# ML estimates for real and hypothetical materials (not simulated directly)

Cs7Nb4Tl2Te9S4 in P-1 was studied in ML-r2SCAN+rVV10 shifted to the HSE06 gap, where its refractive index at 589 nm (along c) equals 2.6.

KNaNdTaO5 in P4/nmm was studied in ML-DFT (r2SCAN), where its vibrational free energy (50 K) equals 57 meV/atom.

Within ML-r2SCAN+rVV10, Ca4Te2SeS in C2/c is found to have a universal anisotropy index of 0.4.

VBaGa in I4mm was studied in ML-DFT (r2SCAN), where its elastic constant (C44) equals 22 GPa.

Within ML-r2SCAN+rVV10, B7H14C3NClO2 in P-1 is found to have a distance to the next conduction band of 0.1 eV.

Within ML-r2SCAN+SOC, Si2TeSe6 in C2/m is found to have a valence spin splitting coefficient α of 0.000 eV Å.

MgTi2O5(110) deposited on BeSe(110) was studied in ML-r2SCAN+rVV10, where its shortest distance across equals 1.6 Å.

antifluorite dicalcium germanide was studied in ML-DFT (r2SCAN), where its electron polaron binding equals 14 meV.

Ti3Rh2IrGa3 in P-62m was studied in ML-DFT (r2SCAN), where its elastic constant (C12) equals 152 GPa.

tetragonal cadmium diphosphide was studied in ML-r2SCANh, of the electrons alone, at long wavelengths, where its refractive index equals 2.9.

CdTlAlSe3S in P1 was studied in ML-r2SCAN+SOC, where its conduction spin splitting coefficient α equals 0.157 eV Å.

W2AuPt6 in I4/mmm was studied in ML-DFT (r2SCAN), where its reflectance (450 nm) equals 62 %.